Q: What does ML-DFT (r2SCAN) give for Ca2Ag3Au (Pmm2)?
A: The C66 is 20 GPa.